Surrogate-model predictions

Q: What does ML-HSE give for Sb on Si's site next to interstitial Mn in diamond cubic Si [Fd-3m]?
A: The binding energy Eb (energy cost of separating the pair) for (Sb_Si-Mn_i) (q = 0) from Sb_Si (q = +1) + Mn_i (q = 0) + e⁻ is 0.2 eV.

Task: estimate the ML-r²SCAN result for vanadium migration by the interstitial mechanism in ZrO2 [P21/c] (monoclinic, charge +3).
Answer: migration barrier 2.33 eV